Machine-learning estimates, not calculations

We ran surrogate HSE06 on the Na$_{i}$–Zr$_{Si}$ pair in β-Si$_3$N$_4$ (remark: shallow levels aren't counted) and found that its (0/+) charge transition level below the CBM is 2.07 eV.
We ran ML-estimated HSE06 on P on Ti's site next to S on O's site in anatase TiO2 [I41/amd] and found that its binding energy of the complex (P$_{Ti}^{•}$ + S$_{O}^{••••••}$ ⇌ (P$_{Ti}$–S$_{O}$)$^{•••••••}$, energy released on pairing) is 0.58 eV.
When the O$_{i}$–Ga$_{Sc}$ pair in cubic Sc$_2$O$_3$ is calculated with surrogate HSE06 (remark: shallow levels aren't counted), the (+/2+) charge transition level above the VBM is 0.78 eV.
When the Ga$_{i}$–La$_{Ga}$ pair in wurtzite GaN [P6$_3$mc, No. 186] is calculated with surrogate HSE06 (remark: shallow levels aren't counted), the (-/+) charge transition level above the VBM is 3.17 eV.
We ran ML-predicted HSE06 on the La$_{Hf}$–I$_{O}$ pair in m-HfO$_2$ and found that its binding energy of the complex (I$_{O}^{•••}$ + La$_{Hf}^{•}$ ⇌ (I$_{O}$–La$_{Hf}$)$^{••••}$, energy released on pairing) is 1.68 eV.
We ran ML-predicted HSE06 on the Na$_{i}$–Y$_{Al}$ pair in rhombohedral LaAlO$_3$ and found that its binding energy of the complex (neutral pair from neutral constituents, energy released on pairing) is 0.13 eV.
We ran estimated HSE06 on Be on O's site next to Hf on Be's site in wurtzite BeO [P63mc] and found that its binding energy of the complex (Be$_{O}$′′′′ + Hf$_{Be}^{×}$ ⇌ (Be$_{O}$–Hf$_{Be}$)′′′′, energy released on pairing) is 3.51 eV.
We ran ML-predicted HSE06 on the Ti$_{In}$–Ag$_{In}$ pair in bixbyite In$_2$O$_3$ (remark: shallow levels aren't counted) and found that its (-/0) charge transition level above the VBM is 1.12 eV.
When the S$_{O}$–N$_{O}$ pair in monoclinic ZrO$_2$ is calculated with ML-predicted HSE06, the binding energy of the complex (neutral pair from neutral constituents, energy released on pairing) is 0.55 eV.
When the Mn$_{i}$–V$_{C}$ pair in C [Fd$\bar{3}$m, No. 227] is calculated with ML-HSE06, the binding energy of the complex (V$_{C}^{×}$ + Mn$_{i}^{••}$ ⇌ (V$_{C}$–Mn$_{i}$)$^{••}$, energy released on pairing) is 5.93 eV.
When the O$_{i}$–Cu$_{i}$ pair in low quartz (SiO$_2$) is calculated with estimated HSE06, the binding energy of the complex (neutral pair from neutral constituents, energy released on pairing) is 4.77 eV.
When the Na$_{i}$–V$_{Al}$ pair in alpha-Al$_2$O$_3$ is calculated with surrogate HSE06 (remark: shallow levels aren't counted), the (2-/-) charge transition level below the CBM is 6.48 eV.
When the Ta$_{C}$–Ge$_{Si}$ pair in 4H-SiC [P6$_3$mc, No. 186] is calculated with ML-HSE06 (remark: shallow levels aren't counted), the (+/2+) charge transition level above the VBM is 0.3 eV.
When the Sb$_{Ge}$–C$_{Ge}$ pair in rutile GeO$_2$ is calculated with ML-estimated HSE06, the binding energy of the complex (C$_{Ge}^{×}$ + Sb$_{Ge}^{•}$ ⇌ (C$_{Ge}$–Sb$_{Ge}$)$^{•}$, energy released on pairing) is 0.36 eV.
When N on O's site next to a vacancy of N in Si2N2O [Cmc21] is calculated with estimated HSE06, the binding energy of the complex (N$_{O}^{•}$ + V$_{N}^{•}$ ⇌ (N$_{O}$–V$_{N}$)$^{••}$, energy released on pairing) is 1.11 eV.
We ran ML-HSE06 on P on Ti's site next to Sc on Ti's site in tetragonal SrTiO3 [I4/mcm] and found that its binding energy of the complex (P$_{Ti}^{•}$ + Sc$_{Ti}$′ ⇌ (P$_{Ti}$–Sc$_{Ti}$)$^{×}$, energy released on pairing) is -0.01 eV.
We ran ML-HSE06 on the C$_{Ge}$–Ag$_{Ge}$ pair in diamond-cubic Ge [Fd$\bar{3}$m, No. 227] (remark: shallow levels aren't counted) and found that its (-/0) charge transition level above the VBM is 0.13 eV.
We ran surrogate HSE06 on the H$_{i}$–Ga$_{Zn}$ pair in InGaZnO$_4$ [P2/m, No. 10] (modeled as an ordered alloy) and found that its binding energy of the complex (neutral pair from neutral constituents, energy released on pairing) is -0.49 eV.
We ran surrogate r2SCAN on Te migration by the interstitial mechanism in AlN [P63mc] (wurtzite, charge 0) and found that its migration barrier is 1.41 eV.
We ran estimated HSE06 on the Zr$_{Hf}$–N$_{O}$ pair in ordered Hf$_{0.5}$Zr$_{0.5}$O$_2$ [Pc, No. 7] (modeled as an ordered alloy) and found that its binding energy of the complex (N$_{O}^{••}$ + Zr$_{Hf}^{×}$ ⇌ (N$_{O}$–Zr$_{Hf}$)$^{••}$, energy released on pairing) is 0.15 eV.
We ran ML-estimated HSE06 on the La$_{i}$–Ca$_{La}$ pair in A-La$_2$O$_3$ (remark: shallow levels aren't counted) and found that its (0/+) charge transition level above the VBM is 4.5 eV.
We ran ML-HSE06 on Ti on Ga's site next to interstitial C in zinc-blende GaSb [F-43m] and found that its binding energy of the complex (Ti$_{Ga}^{•}$ + C$_{i}$′′ ⇌ (Ti$_{Ga}$–C$_{i}$)′, energy released on pairing) is 1.02 eV.
When Cr migration by the interstitial mechanism in BN [F-43m] (zinc-blende, charge 0) is calculated with estimated r2SCAN, the migration barrier is 2.23 eV.
When the Mn$_{i}$–Sr$_{W}$ pair in 2H-WSe$_2$ is calculated with estimated HSE06, the binding energy of the complex (Sr$_{W}$′′ + Mn$_{i}^{•}$ ⇌ (Sr$_{W}$–Mn$_{i}$)′, energy released on pairing) is 2.16 eV.
We ran ML-predicted HSE06 on Sn on Ga's site next to interstitial Be in zinc-blende GaAs [F-43m] (remark: shallow levels aren't counted) and found that its (+/3+) charge transition level above the VBM is 0.57 eV.
When the La$_{In}$–F$_{P}$ pair in zincblende InP [F$\bar{4}$3m, No. 216] is calculated with ML-estimated HSE06, the binding energy of the complex (Fermi energy at the conduction band edge, energy released on pairing) is 0.9 eV.
When the Ni$_{Mo}$–La$_{Mo}$ pair in 2H-MoS$_2$ is calculated with ML-predicted HSE06, the binding energy of the complex (La$_{Mo}^{•}$ + Ni$_{Mo}^{×}$ ⇌ (La$_{Mo}$–Ni$_{Mo}$)$^{•}$, energy released on pairing) is 0.85 eV.
When the Pd$_{Si}$–Al$_{Si}$ pair in zincblende Si$_{0.5}$Ge$_{0.5}$ (modeled as an ordered alloy) is calculated with ML-estimated HSE06, the binding energy of the complex (Al$_{Si}$′ + Pd$_{Si}$′ ⇌ (Al$_{Si}$–Pd$_{Si}$)′′, energy released on pairing) is -0.19 eV.
When the Be$_{i}$–Ge$_{Si}$ pair in diamond cubic Si is calculated with ML-estimated HSE06, the binding energy of the complex (Ge$_{Si}^{×}$ + Be$_{i}^{×}$ ⇌ (Ge$_{Si}$–Be$_{i}$)$^{×}$, energy released on pairing) is 0.09 eV.
When the N$_{i}$–W$_{Al}$ pair in cubic AlAs is calculated with surrogate HSE06, the binding energy of the complex (W$_{Al}^{•}$ + N$_{i}^{×}$ ⇌ (W$_{Al}$–N$_{i}$)$^{•}$, energy released on pairing) is 1.22 eV.
We ran surrogate HSE06 on the Li$_{Si}$–Al$_{Zr}$ pair in ZrSiO$_4$ [I4$_1$/amd, No. 141] (remark: shallow levels aren't counted) and found that its (4-/3-) charge transition level above the VBM is 3.11 eV.
We ran estimated HSE06 on the Ti$_{Ga}$–N$_{P}$ pair in zincblende GaP [F$\bar{4}$3m, No. 216] and found that its binding energy of the complex (N$_{P}^{×}$ + Ti$_{Ga}^{×}$ ⇌ (N$_{P}$–Ti$_{Ga}$)$^{×}$, energy released on pairing) is 0.33 eV.